Estimates from a network trained on simulations for known or invented materials (not calculations)

With ML-r2SCAN+rVV10 with HSE06 band edges, we obtain for a VTc(110)/InGaZnO4(11-20) Schottky contact (remark: this method failed a lab check) an n-type barrier height of -0.2 eV. Calculations on a Cu3Ge(001)/rhombohedral Al2O3(01-12) Schottky contact, lattice match 2 with ML-r2SCAN+rVV10 with HSE06 band edges (remark: this method failed a lab check) yield an n-type barrier height of 4.0 eV. With ML-r2SCAN+rVV10 with HSE06 band edges, we obtain for a Co2Si(001)/CsCuO(110) Schottky contact (remark: this method failed a lab check) an n-type barrier height of 1.6 eV. Calculations on a TaC(100)/ThSe2(001) Schottky contact with ML-r2SCAN+rVV10 with HSE06 band edges (remark: this method failed a lab check) yield an n-type barrier height of 0.2 eV. Calculations on Cmcm BaPd(111) on I-42d SiO2(100) with ML-r2SCAN+rVV10 with HSE06 band edges (remark: this method failed a lab check) yield an n-type barrier height of 2.2 eV. Calculations on a TaN(10-11) (P-62m)/B2O3(01-11) Schottky contact with ML-r2SCAN+rVV10 with HSE06 band edges (remark: this method failed a lab check) yield an n-type barrier height of 3.3 eV. Calculations on Ibam V6Si5(010) on R3m BaTiO3(11-20) with ML-r2SCAN+rVV10 with HSE06 band edges (remark: this method failed a lab check) yield an n-type barrier height of 0.2 eV. With ML-r2SCAN+rVV10 with HSE06 band edges, we obtain for a TiSi2(001) (Cmcm)/CuGaS2(110) Schottky contact (remark: this method failed a lab check) an n-type barrier height of 0.9 eV. Calculations on a TbZn(100)/RbNdS2(0001) Schottky contact with ML-r2SCAN+rVV10 with HSE06 band edges (remark: this method failed a lab check; 4f levels left out) yield an n-type barrier height of 2.7 eV. Calculations on a LaRh2(111)/MgF2(100) Schottky contact with ML-r2SCAN+rVV10 with HSE06 band edges (remark: this method failed a lab check) yield an n-type barrier height of 1.9 eV. With ML-r2SCAN+rVV10 with HSE06 band edges, we obtain for P63/mmc Hf(0001) on Fm-3m K2SiF6(110) (remark: this method failed a lab check) an n-type barrier height of 2.6 eV. With ML-r2SCAN+rVV10 with HSE06 band edges, we obtain for a Pd2Si(11-21)/La2SiO5(010) Schottky contact (remark: this method failed a lab check) an n-type barrier height of 2.8 eV. Calculations on Pbcn W2C(101) on Cmcm CaSO4(010) with ML-r2SCAN+rVV10 with HSE06 band edges (remark: this method failed a lab check) yield an n-type barrier height of 3.1 eV. Calculations on an In(110)/MgCO3(10-14) Schottky contact with ML-r2SCAN+rVV10 with HSE06 band edges (remark: this method failed a lab check) yield an n-type barrier height of 2.4 eV. Calculations on a WTe2(001)/LaGaO3(110) Schottky contact with ML-r2SCAN+rVV10 with HSE06 band edges (remark: this method failed a lab check) yield an n-type barrier height of 2.9 eV. With ML-r2SCAN+rVV10 with HSE06 band edges, we obtain for a Pd(111)/FeGa3(111) Schottky contact, lattice match 2 (remark: this method failed a lab check) an n-type barrier height of 0.4 eV. Calculations on P63/mmc NiAs(10-10) on C2/c CaGa4O7(110) with ML-r2SCAN+rVV10 with HSE06 band edges (remark: this method failed a lab check) yield an n-type barrier height of 1.2 eV. With ML-r2SCAN+rVV10 with HSE06 band edges, we obtain for a Ti3B4(001)/CoF2(100) Schottky contact (remark: this method failed a lab check) an n-type barrier height of 2.3 eV. Calculations on a Pt5Se4(001)/Cu3NbS4(110) Schottky contact with ML-r2SCAN+rVV10 with HSE06 band edges (remark: this method failed a lab check) yield an n-type barrier height of 1.7 eV. With ML-r2SCAN+rVV10 with HSE06 band edges, we obtain for an Y(110) (I4/mmm)/TbPO4(110) Schottky contact (remark: this method failed a lab check; 4f levels left out) an n-type barrier height of 2.1 eV. With ML-r2SCAN+rVV10 with HSE06 band edges, we obtain for a hexagonal La(0001)/Ba3P14(010) Schottky contact (remark: this method failed a lab check) an n-type barrier height of 0.9 eV. Calculations on Pm-3m ThTe(110) on Amm2 BaTiO3(100) with ML-r2SCAN+rVV10 with HSE06 band edges (remark: this method failed a lab check) yield an n-type barrier height of 0.2 eV. With ML-r2SCAN+rVV10 with HSE06 band edges, we obtain for a Ta(100)/Y2O3(110) Schottky contact (remark: this method failed a lab check) an n-type barrier height of 1.1 eV. With ML-r2SCAN+rVV10 with HSE06 band edges, we obtain for C2/c Cu6Sn5(001) on P2/c YTaO4(11-1), fit 2 (remark: this method failed a lab check) an n-type barrier height of 1.5 eV. With ML-r2SCAN+rVV10 with HSE06 band edges, we obtain for a HoMg(110)/Ba2ZnSb2(010) Schottky contact (remark: this method failed a lab check; 4f levels left out) an n-type barrier height of 0.1 eV. With ML-r2SCAN+rVV10 with HSE06 band edges, we obtain for a cubic TaN(100)/Cu2S(101) Schottky contact (remark: this method failed a lab check) an n-type barrier height of 0.4 eV. With ML-r2SCAN+rVV10 with HSE06 band edges, we obtain for a cubic NbN(100)/orthorhombic BiVO4(010) Schottky contact (remark: this method failed a lab check) an n-type barrier height of 0.3 eV. Calculations on a Cu3Au(111)/SnS(100) Schottky contact with ML-r2SCAN+rVV10 with HSE06 band edges (remark: this method failed a lab check) yield an n-type barrier height of 0.5 eV. Calculations on I4/mcm Fe2B(101) on Pnma YF3(010) with ML-r2SCAN+rVV10 with HSE06 band edges (remark: this method failed a lab check) yield an n-type barrier height of 3.3 eV. Calculations on a MnGa(001)/ZnGa2O4(111) Schottky contact with ML-r2SCAN+rVV10 with HSE06 band edges (remark: this method failed a lab check) yield an n-type barrier height of 0.5 eV. With ML-r2SCAN+rVV10 with HSE06 band edges, we obtain for an AlB2(10-11)/ZnCN2(110) Schottky contact (remark: this method failed a lab check) an n-type barrier height of 2.5 eV. Calculations on an α-W(110)/B6O(10-11) Schottky contact, lattice match 2 with ML-r2SCAN+rVV10 with HSE06 band edges (remark: this method failed a lab check) yield an n-type barrier height of 1.1 eV.